Machine-learning estimates, not calculations

According to ML-estimated HSE06, Mn replacing a Ga atom paired with P on the N site in α-GaN has a binding energy associated with Mn_Ga(+2) + P_N(0) → Mn_Ga–P_N(+2) of 0.84 eV.